Estimates for ideal, clean interfaces

Pm-3m TmTl(111) on P-3m1 CaMg2Sb2(0001)
functional: surrogate r2SCAN+rVV10
remark: this method failed a lab check: work of separation
work of separation W_sep: 1.21 J m-2

L12 Ni3Si(111)/hexagonal Na3P(0001)
functional: surrogate r2SCAN+rVV10
remark: this method failed a lab check: work of separation
work of separation W_sep: 0.9 J m-2

film of Au(001) on Sr-ended orthorhombic perovskite-type SrZrO3(101)
functional: surrogate r2SCAN+rVV10
remark: this method failed a lab check: a work of adhesion's change between two substrates
work of separation W_sep: 0.92 J m-2

hexagonal Hf(0001)/ilmenite-type CaSnO3(10-14)
functional: surrogate r2SCAN+rVV10
remark: this method failed a lab check: work of separation
work of separation W_sep: 3.79 J m-2

fcc Rh(110)/cubic BP(100)
functional: surrogate r2SCAN+rVV10
remark: this method failed a lab check: work of separation
work of separation W_sep: 5.04 J m-2

hexagonal MoS2(0001)/tetragonal Cu2CdSiTe4(103)
functional: surrogate r2SCAN+rVV10
work of separation W_sep: 0.27 J m-2

rhombohedral Sb(0001)/orthorhombic Ti3B4(001)
functional: surrogate r2SCAN+rVV10
work of separation W_sep: 1.57 J m-2

CrB-type NiB(111)/cubic CoSi2(110)
functional: surrogate r2SCAN+rVV10
work of separation W_sep: 3.4 J m-2

orthorhombic IrSi(011)/chalcopyrite CaGeN2(100)
functional: surrogate r2SCAN+rVV10
remark: this method failed a lab check: work of separation
work of separation W_sep: 3.08 J m-2

fluorite CaF2(110)/tetragonal BiOBr(001)
functional: surrogate r2SCAN+rVV10
work of separation W_sep: 0.22 J m-2

P4/mmm PdHg(101) on P63/mmc V2AlC(0001)
functional: surrogate r2SCAN+rVV10
work of separation W_sep: 3.92 J m-2

hexagonal Cr2AlC(10-10)/Mn5Si3-type Y5Si3(10-10)
functional: surrogate r2SCAN+rVV10
work of separation W_sep: 2.2 J m-2